Rough figures, taken from calculations and perturbed at random

diamond-cubic Ge in Fd-3m, vacancy of Ge next to interstitial F
functional: approximate hybrid DFT (HSE06)
pairing energy for (Va(Ge)-F(i))^{-1} formed from Va(Ge)^{0} + F(i)^{-1} (positive means attraction): 2.39 eV

HfZrO4 in Pc, Al on Zr's site next to Al on Zr's site, an ordered alloy
functional: approximate hybrid DFT (HSE06)
remark: the host may rearrange around Al_Zr–Al_Zr(0)
ε(0/-2) − Ev: 1.31 eV

silicon, Ge–N defect pair (Ge(Si)–N(Si))
functional: approximate hybrid DFT (HSE06)
Ec − ε(+1/0): 0.86 eV

IGZO in P2/m, Al–Li defect pair (Al(Ga)–Li(Zn)), an ordered alloy
functional: approximate hybrid DFT (HSE06)
pairing energy for (Al(Ga)-Li(Zn))^{+1} formed from Al(Ga)^{0} + Li(Zn)^{+1} (positive means attraction): 0 eV

4H-SiC in P63mc, As on Si's site next to P on C's site
functional: approximate hybrid DFT (HSE06)
remark: As_Si–P_C(0) can rearrange into a lower defect
pairing energy for neutral pair from neutral constituents (positive means attraction): 0.45 eV

zinc selenide, selenium divacancy (Va(Se)–Va(Se))
functional: approximate hybrid DFT (HSE06)
pairing energy for (Va(Se)-Va(Se))^{0} formed from Va(Se)^{0} + Va(Se)^{0} (positive means attraction): 0.8 eV

α-Al2O3 in R-3c, Cl on O's site next to a vacancy of O
functional: approximate hybrid DFT (HSE06)
pairing energy for (Cl(O)-Va(O))^{0} formed from Cl(O)^{+1} + Va(O)^{-1} (positive means attraction): 1.64 eV

monoclinic zirconia, La–N defect pair (La(Zr)–N(O))
functional: approximate hybrid DFT (HSE06)
pairing energy for (La(Zr)-N(O))^{+1} formed from La(Zr)^{-1} + N(O)^{+2} (positive means attraction): 0.24 eV

α-quartz silica in P3221, C–Mg defect pair (C(O)–Mg(Si))
functional: approximate hybrid DFT (HSE06)
remark: C_O–Mg_Si(+1) may not be converged
ε(+1/0) − Ev: 4.34 eV

tungsten, diffusion of the Cr(W)-Va(W) complex
functional: approximate DFT (r2SCAN)
remark: The final single points moved r2SCAN's barrier by +0.25 eV, so it depends on the k-points, or on which electronic state a run finds
E_mig for 3D diffusion: 1.96 eV

wurtzite GaN in P63mc, P on N's site next to interstitial N
functional: approximate hybrid DFT (HSE06)
pairing energy for (P(N)-N(i))^{-1} formed from P(N)^{0} + N(i)^{-1} (positive means attraction): -0.32 eV

gallium arsenide, C–vacancy defect pair (C(As)–Va(Ga))
functional: approximate hybrid DFT (HSE06)
remark: C_As–v_Ga can rearrange into a lower defect; v_Ga can rearrange into a lower defect
pairing energy for (C(As)-Va(Ga))^{-2} formed from C(As)^{-1} + Va(Ga)^{-1} (positive means attraction): -0.41 eV

zinc telluride, O hopping between interstitial positions, neutral
functional: approximate hybrid DFT (HSE06)
E_mig for 3D diffusion: 1 eV

hafnium oxide in Pca21, Ti–Y defect pair (Ti(Hf)–Y(Hf))
functional: approximate hybrid DFT (HSE06)
ε(-2/-3) − Ev: 5.03 eV

rhombohedral LaAlO3 in R-3c, F on O's site next to N on O's site
functional: approximate hybrid DFT (HSE06)
pairing energy for (F(O)-N(O))^{+1} formed from F(O)^{+1} + N(O)^{0} (positive means attraction): 0.23 eV

garnet YAG, P hopping between interstitial positions, -1 charge state
functional: approximate DFT (r2SCAN)
remark: In r2SCAN a form with the displaced host atom further from the guest, or the host further rearranged, lies up to 0.3 eV below the lowest compact form
E_mig for 3D diffusion: 0.85 eV